Estimates for ideal, clean interfaces

ML-predicted r2SCAN+rVV10 run on Pnma TiB(001) on P4/mmm FeNi(101) finished: ideal work of separation (W_sep) = 4.3 J/m^2
ML-predicted r2SCAN+rVV10 run on P-3m1 Co2AlSi2(01-11)/Pm-3m YZn(100) interface finished: ideal work of separation (W_sep) = 2.9 J/m^2
ML-predicted r2SCAN+rVV10 run on I4/mmm Mn2Au(001)/I4/mcm Zr2Si(001) interface finished: ideal work of separation (W_sep) = 3.4 J/m^2
ML-predicted r2SCAN+rVV10 run on Im-3 CoSb3(110)/F-43m ZnTe(110) interface finished: ideal work of separation (W_sep) = 0.9 J/m^2